Estimated by a model fitted to DFT

With ML-r²SCAN+rVV10, we obtain for hexagonal carbon(0001) on orthorhombic scandium monogermanide (111) a work of separation of 0.3 J/m².
With ML-r²SCAN+rVV10, we obtain for zinc-blende aluminum antimonide (110) on rhombohedral RbHoS2(10-14) a work of separation of 0.47 J/m².
Calculations on cubic LaZn(110) on hcp erbium(0001) with ML-r²SCAN+rVV10 yield a work of separation of 2.16 J/m².
Calculations on hexagonal Ta5N6(0001) on rhombohedral nickel carbide (01-12) with ML-r²SCAN+rVV10 yield a work of separation of 4.14 J/m².
With ML-r²SCAN+rVV10, we obtain for cubic yttrium antimonide (100) on orthorhombic Pd3Te2(010) a work of separation of 1.43 J/m².
With ML-r²SCAN+rVV10, we obtain for the strontium(001)–sodium fluoride (001) interface (remark: this method failed a lab check: a work of adhesion's change between two substrates) a work of separation of 0.26 J/m².
With ML-r²SCAN+rVV10, we obtain for monoclinic Hf2Te(001) on cubic TiRu(111) a work of separation of 2.49 J/m².
With ML-r²SCAN+rVV10, we obtain for α2-Ti3Al(0001) on tetragonal barium orthostannate (001) (remark: this method failed a lab check: work of separation) a work of separation of 1.25 J/m².
With ML-r²SCAN+rVV10, we obtain for orthorhombic platinum silicide (101) on hexagonal ruthenium(0001) a work of separation of 3.74 J/m².
With ML-r²SCAN+rVV10, we obtain for fcc lead(110) on orthorhombic ditungsten carbide (010) a work of separation of 2.19 J/m².
With ML-r²SCAN+rVV10, we obtain for C49 zirconium disilicide (010) on cubic lithium bromide (110) (remark: this method failed a lab check: work of separation) a work of separation of 0.72 J/m².
With ML-r²SCAN+rVV10, we obtain for P6/mmm SrAg5(10-10) on Cmc21 Mg2PN3(100) (remark: this method failed a lab check: work of separation) a work of separation of 1.21 J/m².
With ML-r²SCAN+rVV10, we obtain for F-43m ScPdSb(100) on Fm-3m LiF(100) a work of separation of 0.4 J/m².
With ML-r²SCAN+rVV10, we obtain for Pbca PdSe2(001) on P4/nmm SnO(001) a work of separation of 0.35 J/m².
Calculations on TiN(001) on C(110) (diamond structure) with ML-r²SCAN+rVV10 (remark: this method failed its lab check) yield a work of separation of 2.77 J/m².
Calculations on R-3m TlBiTe2(01-12) on R-3m RbLaS2(10-14) with ML-r²SCAN+rVV10 yield a work of separation of 0.34 J/m².